compound	symmetry	system	functional	remark	result
Fm-3m KBr(100) on P63mc AlN(11-20)	-	-	ML-r2SCAN+rVV10 with HSE06 band edges	-	valence offset (film less substrate) -1.12 eV
Tl(0001)/ML MoTe2 contact	-	-	ML-r2SCAN+rVV10 with HSE06 band edges	this method failed a lab check	electron barrier 0.35 eV
Cu2GeSe3	Cc	interstitial Co	an ML model of the study of a defect (r2SCAN, against HSE06's band edges)	further charges may be stable	defect's formation energy in mid-gap, under the growth that favours it 1.83 eV
non-crystalline La2O3-doped WO3 (8.1 mol% La2O3)	-	-	ML-DFT-r2SCAN	a learned potential made the glass	static dielectric constant 11.2
CoSnS2O8	P-1, triclinic	-	ML-DFT-HSE06	-	predicted band gap 4.58 eV
As	R-3m, rhombohedral	dilute Ru impurity	ML-r2SCAN+rVV10	-	heat of solution from its element 0.83 eV
TiZn3O5 (010)	Pca21, orthorhombic	-	ML-DFT-r2SCAN	-	ionization energy 6.36 eV
TaC(100) covered by tetragonal MoO2(001)	-	-	ML-r2SCAN+rVV10	this method failed a lab check	work of separation 2.03 J/m²
GaInZn3O6	R3m, rhombohedral	missing Ga atom, in the growth limit that most favours this defect	ML-r2SCAN with HSE06 band edges	further charges may be stable	formation energy with Fermi level in mid gap 5.46 eV
BaKCl3	P212121, orthorhombic	-	ML-r2SCAN+rVV10	-	shear modulus 10.3 GPa
Hf7OsO16	Fm-3m	As on O's site	ML-DFT-HSE06	further charges may be stable	transition level above valence band (0/-1) 1.63 eV
In2S3(001) covered by TiSi(001)	-	-	ML-r2SCAN+rVV10 with HSE06 band edges	this method failed a lab check	electron barrier 0.02 eV
CdPb2O2Cl2 in bilayer form	-	-	ML-r2SCAN+rVV10	this method failed a lab check	work of separation 0.358 J/m²
InAl2ScO6	P-1, triclinic	-	an ML model of an optimally tuned hybrid with spin-orbit coupling	-	predicted band gap 6.28 eV
MgIr2–β-Ga2O3(100) interface	-	-	ML-DFT-r2SCAN	-	interface energy -0.21 J/m²
non-crystalline SiO2-Ta2O5-Y2O3 (19.2 mol% Ta2O5 and 9 mol% Y2O3, balance SiO2)	-	-	ML-DFT-r2SCAN	a learned potential made the glass	formation energy -3.04 eV/atom
Ti0.7In0.3O1.85/ML WSe2 interface	-	-	ML-r2SCAN with hybrid band edges	a learned potential made the glass; this method failed a lab check	electron barrier -0.10 eV
V2Ga5–Ge(001) interface	-	-	ML-r2SCAN with HSE06 band edges	this method failed a lab check	electron barrier 0.60 eV
crystalline Al3Ta on amorphous HfO2	-	-	ML-DFT-r2SCAN	a learned potential made the glass	unrelaxed work of separation 2.14 J/m²
Ba5As2O2	Fmmm, orthorhombic	-	ML-HSE06 with spin-orbit coupling where it matters, over all directions	-	electron effective mass 0.38 electron masses
amorphous La81Zr19 oxide	-	-	ML-r2SCAN+rVV10	a learned potential made the glass	density 6.10 g/cm³
GaRu	P213, cubic	-	ML-DFT-r2SCAN	-	phonon-limited resistivity at 300 K 55 μΩ cm
junction between Ba0.5Pb0.5Hf0.25Ti0.75O3 and SrHfO3 (substrate: BiSc0.75In0.25O3(001))	-	-	an ML model of a dielectric-dependent hybrid + spin-orbit coupling	this method failed a lab check	hole barrier from the first layer into the second 1.12 eV
MgLa–AlGaSb2(110) interface	-	-	ML-r2SCAN with HSE06 band edges	this method failed a lab check	electron barrier 0.31 eV
V2CaO6	C2/m, monoclinic	N-on-O substitution	ML-r2SCAN with HSE06 band edges	further charges may be stable	transition level above valence band (+1/0) 1.48 eV
BiCa3N	Pm-3m, cubic	-	ML-DFT-r2SCAN	without LO-TO splitting	highest zone-center phonon 309 cm⁻¹
Fe2Ti (20-21)	P63/mmc, hexagonal	-	ML-DFT-r2SCAN	-	surface energy 2.64 J/m²
β-AlGaO3/β-AlIn0.5Ga0.5O3 on β-Al1.5In0.5O3(010)	-	-	an ML model of a dielectric-dependent hybrid + spin-orbit coupling	this method failed a lab check	hole barrier from the first layer into the second 0.04 eV
P-3m1 La2O3(01-11) on Pnma Cd2GeAs4(001)	-	-	ML-r2SCAN+rVV10 with HSE06 band edges	-	valence offset (film less substrate) -2.24 eV
interface between crystalline CdPb and HfSiO4	-	-	ML-DFT-r2SCAN	a learned potential made the glass; this method failed a lab check	effective work function 4.21 eV
non-crystalline Te69Si31	-	-	an ML model of a learned potential	-	density 4.30 g/cm³
HfLu2O5	C2/c, monoclinic	-	ML-DFT-r2SCAN	-	shear modulus 71 GPa